Approximate values from a learned model for real and hypothetical materials (not simulated directly).

| Formula | Symmetry | Case | Theory | Result |
|---|---|---|---|---|
| Mo(110)/GaPO4(01−12) interface | - | - | ML-r2SCAN+rVV10 with HSE06 band edges | electron Schottky barrier 2.47 eV |
| tetragonal Be1 Te4 Zn3 | I-42m | (102) face | ML-r2SCAN+rVV10 | valence band maximum below the vacuum level 5.45 eV |